Approximate values from a learned model for materials that may not exist (not first-principles results).

Formula	Space group	Case	Theory	Result
EuCaCu3Ge2	Pmma	(010) surface	ML-RPBE	Ead of H using RPBE -0.54 eV
AgGa3I4(101) surface	I-42m, #121	-	an ML model of the study of adsorption in HSE06+D4 (starting from r2SCAN's structures)	ΔE_ads(CO) at the HSE06-D4 level -0.29 eV
FeCo	P63/mmc	(11-21) surface	ML-RPBE	Ead of Cl using RPBE -1.31 eV
Y2PdAs2(10-10) surface	P6_3mc, #186	-	ML-RPBE	Ead of H using RPBE -0.36 eV